CrRh4Sn2 (R-3m) / ML-r2SCAN / largest sphere-integrated spin magnetisation: 3.10 μ_B